These notes report only estimates from a machine-learned model of what the named methods would give, not calculations or measurements. Some random noise has been added.

At the surrogate r2SCAN level, the segregation energy (dopant energy at the best interface site minus that inside the semiconductor) for interstitial O at an interface site in the NbRh3 (relaxed from COD 1539040)/Si(001) stack (remark: an idealized interface) is -1.2 eV.
For the Ti interstitial paired with an extra Al atom between lattice sites at nearest-neighbour distance in zinc-blende GaP, we find the surrogate HSE06 binding energy (separated minus paired, all defects neutral) to be 0.3 eV.
As for Se occupying one Ge site immediately neighbouring the Zn interstitial in germanium, the pair binding energy (neutral charge states, negative if unbound) with surrogate HSE06 comes out at 1.7 eV.
Within surrogate r2SCAN+rVV10, the separation energy per unit area (after relaxation, impurity kept on the side that minimizes the energy) for the TiAl(101)-on-rutile-type IrO2(100) interface carrying a sheet density of 2.8e14 F atoms per cm² (remark: this method has passed no lab check, and failed one on pairs that react) comes to about 4.91 J/m2.
[surrogate HSE06] The pair stabilization energy (energy saved by combining two neutral defects into a neutral complex) for one Fe atom in an interstitial position next to Sb at a site normally held by S in bulk 2H-MoS2 is about 1.17 eV.
When SiGe, ordered as zinc blende (the real alloy is random) containing substitutional Ga on the Ge site and a single C interstitial as nearest neighbours is treated with surrogate HSE06, the association energy (energy released on pairing, with all species neutral) is 1.6 eV.
The surrogate HSE06 result for the association energy (energy released on pairing, with all species neutral) of a complex of the N-on-Si substitution and the Ru-on-Si substitution at nearest-neighbour separation in Si is about 1.7 eV.
[surrogate HSE06] The binding energy (energy released when two neutral defects form a neutral pair) for a complex of Hf occupying one Si site and Fe occupying one Si site at nearest-neighbour separation in SiGe, ordered as zinc blende (the real alloy is random) is about 0.3 eV.
In the surrogate HSE06 description of interstitial Al added to a single MgV defect in Ge, the interstitial trapping energy (energy before capture minus energy after, neutral charge states throughout) is about 2.74 eV.
In the surrogate r2SCAN description of the N_i defect sitting between the Pd film and the Si(111) surface (remark: an idealized interface), the solute segregation energy (energy with the dopant at its preferred interface site less that with it in the semiconductor) is about -0.9 eV.
Surrogate HSE06 predicts the binding energy (separated minus paired, all defects neutral) for the Cl_i defect as a nearest neighbour of Pt substituting for Cu in cuprite Cu2O to be 1.4 eV.
Note on the Be-on-Ga substitution and the F_i defect in adjacent positions in the zinc-blende GaAs lattice: neutral binding energy (referenced to the two isolated neutral defects, positive if pairing is favoured) with surrogate HSE06 is 0.76 eV.
For the Al-on-Ge substitution in the interfacial region of Nb3Au2/Ge(001) (remark: an idealized interface), we find the surrogate r2SCAN interface segregation energy to be -0.32 eV.
Surrogate HSE06 predicts the defect-pair binding energy (all species neutral, positive for attraction) for vanadium at an interstitial site and Sb at a site normally held by C in adjacent positions in the SiC (F-43m) lattice to be about -0.49 eV.
The surrogate HSE06 prediction for the neutral-pair binding energy (positive when the pair is more stable than its separate neutral parts) of a single Al interstitial in the first coordination shell of Na at a site normally held by Si in Si (Fd-3m) is about 4.50 eV.
The value we adopt for the surrogate r2SCAN+rVV10 work of adhesion (energy per area to part the interface into relaxed surfaces, leaving the impurity where the energy is lower) of an interface holding 4.7e14 atoms/cm² of Al between Ba(110) and rock salt-type MgO(001) (remark: this method failed a lab check: a work of adhesion's change between two substrates) is 0.3 J/m².
The predicted solute segregation energy (energy with the dopant at its preferred interface site less that with it in the semiconductor) for the In_Si substitutional defect at the interface between Mo and SiGe(001) (remark: an idealized interface), using surrogate r2SCAN, is -1.1 eV.
Result for the Ag_i defect paired with substitutional Ca on the Zr site at nearest-neighbour distance in ZrO2, surrogate HSE06 level, neutral-state binding energy: about 4.79 eV.
